Q: What does ML-HSE06 with spin-orbit coupling give for Ba4ZrS6 (barium zirconium sulfide) in R-3c, no. 167?
A: The estimated VBM–CBM gap is 2.77 eV.

Q: What does ML-r²SCAN+rVV10 give for Sr3PbTe4 (strontium lead telluride) in Pmmm, no. 47?
A: The enthalpy of formation is -1.65 eV atom⁻¹.